About these data: all values are estimated by a machine-learned model of the named method and are neither calculated nor measured. Some random noise has been added.

In the ML-predicted r2SCAN description of the Ba(110)/fluorite-type ThO2(111) junction incorporating 8.2e14 F atoms per square centimetre (remark: not checked against measurements), the work of separation (relaxed, with the impurity staying on whichever surface gives the lower energy) is about 0.7 J/m2.
In the case of the Pb(001)/Fe2P-type Pd2Si(10-11) boundary decorated with a sheet density of 1.2e15 O atoms per cm² (remark: this method has passed no lab check, and failed one on pairs that react), the work of adhesion (energy per area to part the interface into relaxed surfaces, leaving the impurity where the energy is lower) from ML-predicted r2SCAN+rVV10 is about 2.1 J/m².
Using ML-predicted r2SCAN, we find that the relaxed adhesion energy (work per area to split the interface, minimized over which surface keeps the impurity) for the interface between Ir(111) and RuO2(101) (rutile structure) containing B at 13.4 atoms per nm² (remark: not checked against measurements) is 4.1 J/m2.
For reference, the ML-predicted r2SCAN+rVV10 relaxed separation work (lower of the values for leaving the impurity on the film or on the substrate) for Bi(0001) on ζ-Fe2N-type Mo2C(111) with H at 1.12 monolayer coverage between them (remark: this method has passed no lab check, and failed one on pairs that react) is 1.01 J/m2.
Density functional theory with ML-predicted r2SCAN+rVV10 puts the film-substrate work of separation (including relaxation, with the impurity remaining on the surface where it is more stable) for the Mg(0001)/Ti2N(111) (anti-rutile structure) interface after the addition of an amount of Cr equivalent to 1.07 ML (remark: this method has passed no lab check, and failed one on pairs that react) at about 2.7 J/m2.
The ML-predicted r2SCAN+rVV10 value of the work of separation (relaxed separated slabs minus the joined interface, per unit area, with the impurity on its preferred side) for an overlayer of Ag(111) on molybdenum disilicide-type WSi2(001) with O at a dose of 6.1e14 cm^-2 at the buried interface (remark: this method has passed no lab check, and failed one on pairs that react) is 1.3 J/m².
Estimated relaxed work of separation (impurity left on the energetically preferred surface) for an overlayer of Ag(111) on Ta-ended TaN(0001) (ε-TaN structure) with Mg at an areal density of 5.4 nm^-2 at the buried interface (remark: this method has passed no lab check, and failed one on pairs that react) (ML-predicted r2SCAN+rVV10): 2.5 J/m2.
The table lists the ML-predicted r2SCAN+rVV10 relaxed film-substrate work of separation for the CuAu(101)/CrB-type TaB(111) stack with Zr impurities at 7.4e14 cm⁻² between the layers (remark: this method has passed no lab check, and failed one on pairs that react) as 3.3 J/m².
Note that the ML-predicted r2SCAN relaxed work of separation for the interface between In(101) and TaN(110) (rock salt structure) containing an amount of C equivalent to 1.36 ML (remark: not checked against measurements) is 0.7 J/m².
In the case of Au(001) bonded to anti-CdI2-type Nb2C(01-12) with an amount of Mg equivalent to 1/4 ML in between (remark: this method has passed no lab check, and failed one on pairs that react), the relaxed separation energy per unit area from ML-predicted r2SCAN+rVV10 is 3.57 J/m2.
Q: What is the ML-predicted r2SCAN relaxed separation work (lower of the values for leaving the impurity on the film or on the substrate) for rock salt-type LiCl(110) coated with TiAl(101), with Al at a dose of 1.3e15 cm^-2 at the boundary (remark: not checked against measurements)? A: 0.3 J/m².
Density functional theory with ML-predicted r2SCAN puts the relaxed work of separation (impurity left on the energetically preferred surface) for an interface holding O at 0.54 monolayer coverage between Cu(111) and B-ended HfB2(0001) (aluminium diboride structure) (remark: not checked against measurements) at 1.1 J/m².
